ML-r2SCAN+rVV10 predicts that the (0001) surface of AlSnTe3 (space group R-3) (from the bulk band edges) has an IP of 5.3 eV.
ML-r2SCAN meta-GGA gives the (10-2) surface of Zn2SnGeH4 (space group P21) (from the bulk band edges) an IP of 4.9 eV.
ML-r2SCAN+rVV10 gives the InCd₂LiS₄(110) surface (space group Pmn2₁) (from the bulk band edges) an IP of 6.4 eV.
ML-HSE06 hybrid DFT predicts that the YBa₃₁O₃₁N(110) surface (space group C2/m) (from the bulk band edges) has an IP of 2.6 eV.
ML-HSE06 hybrid DFT gives the (111) surface of Cu2CdSiGe2Se2 (space group Fmm2) (from the bulk band edges) an IP of 5.1 eV.
ML-r2SCAN+U gives the RaVP₂O₈(001) surface (space group C2/m) (from the bulk band edges) an IP of 3.8 eV.
ML-r2SCAN+rVV10 predicts that the Ca₂SrP₂(10-12) surface (space group P-3m1) (from the bulk band edges) has an IP of 3.7 eV.
ML-r2SCAN meta-GGA gives the (010) surface of PbSm2ZrO7 (space group Pmm2) (from the bulk band edges) (remark: 4f levels left out) an IP of 6.6 eV.
ML-HSE06 hybrid DFT predicts that the (01-12) surface of Be3B2O3N2 (space group R3m) (from the bulk band edges) has an IP of 7.0 eV.
ML-r2SCAN+rVV10 gives the CrS₃(010) surface (space group Ama2) (from the bulk band edges) an IP of 5.4 eV.
ML-HSE06 hybrid DFT gives the Ga₃Ca₁₅Fr₈Se₁₂Br₃Cl₂₀(210) surface (space group Pc) (from the bulk band edges) an IP of 5.6 eV.
ML-HSE06 hybrid DFT predicts that the AgBaP(10-11) surface (space group P6₃/mmc) (from the bulk band edges) has an IP of 2.2 eV.
ML-r2SCAN+U predicts that the V₂Ca₂BaO₈(01-12) surface (space group R-3) (from the bulk band edges) has an IP of 6.7 eV.
ML-HSE06 hybrid DFT predicts that the TiCu₂O₄(001) surface (space group I4₁/amd) (from the bulk band edges) has an IP of 8.0 eV.
ML-HSE06 hybrid DFT gives the (210) surface of Zr3SiO8 (space group P-43m) (from the bulk band edges) an IP of 8.2 eV.
ML-r2SCAN+U predicts that the TaCoO₄(100) surface (space group I4₁md) (from the bulk band edges) has an IP of 7.6 eV.
ML-HSE06 hybrid DFT gives the RbVP₂O₈(001) surface (space group C2/m) (from the bulk band edges) an IP of 6.1 eV.
ML-HSE06 hybrid DFT gives the (010) surface of Ga2V2O7 (space group P-1) (from the bulk band edges) an IP of 6.4 eV.
ML-r2SCAN+U predicts that the NiV₂TiSb₂O₁₂(310) surface (space group C2/m) (from the bulk band edges) has an IP of 6.6 eV.
ML-HSE06 hybrid DFT predicts that the VP₃H₁₂O₁₆(103) surface (space group I-4) (from the bulk band edges) has an IP of 7.9 eV.
ML-HSE06 hybrid DFT predicts that the Ga₂ZnSe₄(100) surface (space group Fd-3m) (from the bulk band edges) has an IP of 6.3 eV.
ML-r2SCAN+rVV10 predicts that the SnAu₂BaS₄(010) surface (space group C222₁) (from the bulk band edges) has an IP of 4.0 eV.
ML-r2SCAN meta-GGA gives the (010) surface of La3TaO7 (space group Pnma) (from the bulk band edges) an IP of 3.7 eV.
ML-HSE06 hybrid DFT gives the (101) surface of AlNbO4 (space group P-421m) (from the bulk band edges) an IP of 8.1 eV.